Estimates for ideal, clean interfaces

## Os(0001) (P63/mmc)/Zr(10-10) (P63/mmc) stack
estimated r2SCAN+rVV10 results
work of separation: 5.19 J/m²

## Ni3Ge(110) (Pm-3m)/NaInSe2(10-14) (R-3m) stack
estimated r2SCAN+rVV10 results
remark: this method failed a lab check: work of separation
work of separation: 1.83 J/m²

## HoRh(111) (Pm-3m)/Ru7B3(0001) (P63mc) stack
estimated r2SCAN+rVV10 results
work of separation: 4.04 J/m²

## interface between Pb(111) and YB6(111) (calcium hexaboride type)
estimated r2SCAN+rVV10 results
remark: this method has passed no lab check, and failed one on pairs that react
work of separation: 0.73 J/m²

## HfGe2(001) (Cmcm)/VB2(10-11) (P6/mmm) stack
estimated r2SCAN+rVV10 results
work of separation: 2.37 J/m²

## MoTe2(001) (P21/m)/PbF2(111) (Fm-3m) stack
estimated r2SCAN+rVV10 results
remark: this method failed a lab check: work of separation
work of separation: 0.26 J/m²

## HfTe3(001) (P21/m)/CuS2(100) (Pa-3) stack
estimated r2SCAN+rVV10 results
work of separation: 0.32 J/m²

## interface between Ag(111) and Al-terminated Ta2AlC(0001) (211 MAX type)
estimated r2SCAN+rVV10 results
remark: this method has passed no lab check, and failed one on pairs that react
work of separation: 2.61 J/m²

## P63/mmc Er(0001) on P4/nmm Ba2OTe(001)
estimated r2SCAN+rVV10 results
remark: this method failed a lab check: work of separation
work of separation: 0.68 J/m²

## PdSe2(001) (Pbca)/CrN(100) (Fm-3m) stack
estimated r2SCAN+rVV10 results
work of separation: 0.97 J/m²

## Nb(110) on ReB2(10−10) (rhenium diboride structure)
estimated r2SCAN+rVV10 results
remark: this method has passed no lab check, and failed one on pairs that react
work of separation: 5.44 J/m²

## Pnma TlF3(010) on Fm-3m KBr(100)
estimated r2SCAN+rVV10 results
work of separation: 0.47 J/m²

## Pm-3m LaSn3(110) on P-1 HfZrO4(001) [baddeleyite (001)]
estimated r2SCAN+rVV10 results
remark: this method failed a lab check: work of separation
work of separation: 1.03 J/m²

## MnS(100) (Fm-3m)/Gd2Sn2O7(110) (Fd-3m) stack
estimated r2SCAN+rVV10 results
work of separation: 0.99 J/m²

## Ti8Se3(001) (C2/m)/FeNi(001) (P4/mmm) stack
estimated r2SCAN+rVV10 results
work of separation: 3.42 J/m²

## Sb2Te(0001) (P-3m1)/BaTe2(100) (I4/mcm) stack
estimated r2SCAN+rVV10 results
remark: this method failed a lab check: work of separation
work of separation: 0.41 J/m²